Provenance: each value below was estimated by a machine-learned model emulating the named method, and none was calculated or measured. Some random noise has been added.

The ML-r2SCAN data give the work of separation for CuAu(101) in contact with Zr-ended aluminium diboride-type ZrB2(0001) across an interface containing C impurities at 7.7e14 cm⁻² (remark: not checked against measurements) as 2.1 J/m2.
Method: ML-HSE06; property: pair binding energy; structure: the nearest-neighbour configuration of substitutional C on the O site and a single Ru interstitial in cuprite Cu2O (remark: all defects neutral); value: about 3.0 eV.
Result for bulk 2H-WS2 containing the As-on-W substitution and an interstitial Al atom as nearest neighbours, ML-HSE06 level, binding energy (drop in energy from two distant neutral defects to one neutral pair): 2.9 eV.
For the pair binding energy for the first-neighbour pair formed by the Fe_Hf substitutional defect and substitutional C on the O site in HfZrO4 (remark: all defects neutral), the ML-HSE06 value is 2.91 eV.
ML-r2SCAN puts the best-site segregation energy for an interface between Ag3Sb and Si(111) containing substitutional B on the Si site (remark: an idealized interface) at -0.4 eV.
The ML-HSE06 prediction for the stepwise interstitial binding energy of the vacancy-centred GeV cluster in silicon after capturing the W interstitial (remark: all defects neutral) is 3.2 eV.
System: the Na_i defect added to the vacancy-centred AsV cluster in germanium; functional: ML-HSE06; interstitial trapping energy (energy before capture minus energy after, neutral charge states throughout): about 1.4 eV.
Here the segregation energy per dopant atom for a single H interstitial located at the Si(001)/PtGe (MnP type) boundary (remark: an idealized interface) is given by ML-r2SCAN as -0.7 eV.
The ML-HSE06 number for the binding energy (energy released when two neutral defects form a neutral pair) of the 1NN complex of Hf on the Ga sublattice with Al occupying one Ga site in zinc-blende GaAs is 0.5 eV.
